| Compound | Space group | System | Functional | Remark | Result |
|---|---|---|---|---|---|
| ZrW2 (111)/BaBeF4 (010) [Cmc2_1] interface | - | - | ML-r²SCAN+rVV10 | this method failed a lab check | work of interfacial separation 0.9 J/m2 |
| CuMnGaTe4 | P4_122 | - | ML-hybrid DFT (HSE06) | - | estimated VBM–CBM gap 0.0 eV |
| Ag4Au2Ga | Cmmm | - | ML-DFT (r2SCAN) | - | free-carrier plasma frequency 6.4 eV |
| non-crystalline AlZrOxNy (Al:Zr = 52:48, O:N = 50:50) | - | - | ML-r²SCAN+rVV10 | a learned potential made the glass | material density 4.5 g/cm³ |
| ZnIn3Cl9 | C2/m | - | ML-r²SCAN+rVV10 | - | formation energy per atom -1.3 eV per atom |
| CaCu3O4 | P4/mmm | - | ML-r²SCAN+U | - | B_0 122 GPa |
| TaRh2Pd | I4/mmm | - | ML-DFT (r2SCAN) | - | formation energy per atom -0.5 eV per atom |
| Ba2BiAlS5 | Cmc21 | (010) surface, from the bulk band edges | ML-hybrid DFT (HSE06) | - | ionization energy 6.4 eV |
| non-crystalline Nb0.37Co0.23Si0.13B0.27 | - | - | ML-DFT (r2SCAN) | a learned potential made the glass | formation energy per atom -0.3 eV per atom |
| C12H32S2Ge4 | P-1 | - | ML-r²SCAN+rVV10 | - | electron effective mass m* 1.1 m0 |
| Y6Co2S | C2/m | - | ML-DFT (r2SCAN) | - | estimated VBM–CBM gap 0.0 eV |
| HfO2–In3Re interface, with 7 O/nm² at the interface | - | - | ML-DFT (r2SCAN) | a learned potential made the glass; this method failed a lab check | effective work function (EWF) 4.6 eV |
| Ca3V2O8 | R-3m | vanadium-on-Ca antisite defect | ML-hybrid DFT (HSE06) | further charges may be stable | (+1/0) defect level above the top of the valence band 3.3 eV |
| Nd3PS3 (10-10) | R3c | from the bulk band edges | ML-DFT (r2SCAN) | 4f levels left out | ionization energy 4.6 eV |
| CuIr2Po6 | P-3 | - | ML-DFT (r2SCAN) | - | modulus of elasticity in shear 35 GPa |
| PbBO3 (01-12) | R-3 | - | ML-r²SCAN+U | - | ionization energy 6.5 eV |
| tetragonal YSi2 (001)/hexagonal MoTe2 (0001) interface | - | - | ML-r²SCAN+rVV10 | this method failed a lab check | work of interfacial separation 0.4 J/m2 |
| LaNbO4 | I4_1/a | - | ML-r²SCAN+rVV10 | - | electron effective mass m* 4 m0 |
| F-43m CdTe(111)B on R-3c CaCO3(21-34) | - | - | ML-r²SCAN+rVV10 | this method failed a lab check | work of interfacial separation 0.5 J/m2 |
| Nb3S2 | I4/mmm | - | ML-DFT (r2SCAN) | - | resistivity ρ at 300 K 30 μΩ-cm |
| Nb3Te (111)/TiS2 (0001) interface | - | - | ML-r²SCAN+rVV10 | this method failed a lab check | work of interfacial separation 2.5 J/m2 |
| Rb6Li3Co2Cu3O10 | P-1 | - | ML-DFT (r2SCAN) | - | ε_∞ 3.8 |
| Cd3ZnO4 | Pmn2_1 | interstitial H atom (H(i)) | ML-r²SCAN with HSE06 band edges | further charges may be stable | (+1/0) defect level above the top of the valence band 1.3 eV |
| Ni3B/CdS (10-10) interface | - | - | ML-DFT (r2SCAN) | - | interfacial energy 1.3 J/m2 |